formula  functional  remark  Young's modulus [GPa]
amorphous C51Si28H21 at 2.647 g/cm³  ML-r2SCAN+rVV10  a learned potential made the glass  251
Si24.7Zr5.9Nb2.3O67.1 glass  ML-r2SCAN+rVV10  a learned potential made the glass  65
tantalum-germanium-arsenic glass (19 at.% Ta, 36 at.% Ge and 45 at.% As)  ML-r2SCAN+rVV10  a learned potential made the glass  68
amorphous As78Ti22 oxide  ML-r2SCAN+rVV10  a learned potential made the glass  51.4
non-crystalline cobalt-tungsten-boron-phosphorus (66 at.% Co, 8 at.% W, 7 at.% B and 19 at.% P)  ML-r²SCAN  a learned potential made the glass; the modulus is about 15% above a fully relaxed glass's  178
Ga23.9In7.7Sn6.9O61.4 glass  ML-r2SCAN+rVV10  a learned potential made the glass  121
Hf14.7Ta12.2Ge4.4O68.7 glass  ML-r2SCAN+rVV10  a learned potential made the glass  110
amorphous Al76Sr24 oxynitride with 28% N  ML-r2SCAN+rVV10  a learned potential made the glass  123
Zn15.4Al15Si7.7P2.4O59.4 glass  ML-r2SCAN+rVV10  a learned potential made the glass  97
zirconium-silicon-nitrogen-hydrogen glass (65 at.% Zr, 12 at.% Si, 6 at.% N and 17 at.% H, 2.358 g/cc)  ML-r2SCAN+rVV10  a learned potential made the glass  115
amorphous Zr40Si6Te49S5  ML-r2SCAN+rVV10  a learned potential made the glass  45.2
Al30.3Hf5.4Si2.7O61.6 glass  ML-r2SCAN+rVV10  a learned potential made the glass  152